The following values are all machine-learning estimates of the named functional's results, rather than calculations or measurements. Some random noise has been added.

The relaxed work of adhesion for La(001) bonded to Hf-ended orthorhombic perovskite-type SrHfO3(101) with C at an areal density of 5.3 nm^-2 in between (remark: this method failed a lab check: a work of adhesion's change between two substrates), according to ML-estimated r2SCAN+rVV10, is 1.8 J/m².
Note on the Pb(111)/MgF2(110) (rutile structure) stack with 5.1 atoms/nm² of S between the layers (remark: not checked against measurements): relaxed adhesion energy (work per area to split the interface, minimized over which surface keeps the impurity) with ML-estimated r2SCAN is 0.3 J/m².
Question: For a single Mo interstitial at the interface of PdSi on Si(110) (remark: an idealized interface), what is the segregation energy (energy change on moving the dopant from inside the semiconductor to its most stable interface site) in ML-estimated r2SCAN? Answer: -1.5 eV.
Going by ML-estimated HSE06, the pair binding energy for the C vacancy and Li at an interstitial site side by side in SiC (F-43m) (remark: all defects neutral) should be 1.5 eV.
Within ML-estimated r2SCAN, the interfacial work of separation for W(110) on rock salt-type MgO(001) with Si at an areal density of 10.2 nm^-2 between them (remark: not checked against measurements) comes to about 0.2 J/m².
We consider the W(110)-on-ZrO2(101) (tetragonal zirconia structure) interface carrying 5.9 Cl atoms per square nanometre (remark: this method failed a lab check: a work of adhesion's change between two substrates), for which the ML-estimated r2SCAN+rVV10 film-substrate work of separation (including relaxation, with the impurity remaining on the surface where it is more stable) is 0.3 J/m2.
We report the ML-estimated HSE06 trap binding energy (last interstitial only, all species neutral, positive if trapped) for a vacancy with one Se on neighbouring lattice sites in silicon with the Ag interstitial attached as 4.4 eV.
ML-estimated r2SCAN predicts the work of adhesion (energy per area to part the interface into relaxed surfaces, leaving the impurity where the energy is lower) for the Pb(001)/TaSi2(10-11) (C40 structure) interface after the addition of 9.9 atoms of Cl per square nanometre (remark: not checked against measurements) to be about 0.27 J/m2.
The ML-estimated r2SCAN value of the interfacial segregation energy (energy at the preferred interface site, taking the semiconductor interior as zero) for interstitial W placed at the Hf5Ge3-on-SiGe(001) interface (remark: an idealized interface) is -2.55 eV.
